Estimates for ideal, clean interfaces

## P6₃/mmc Ti₂GaN (0001)/P6₃/mmc LiO (11-20)
ML-estimated r²SCAN+rVV10 results
remark: this method failed a lab check: work of separation
work of separation (WoS): 8.6 J/m²

## P6₃/mmc Ti₂GaC (0001)/Cmcm Zr₃AlN (001)
ML-estimated r²SCAN+rVV10 results
work of separation (WoS): 3.59 J/m²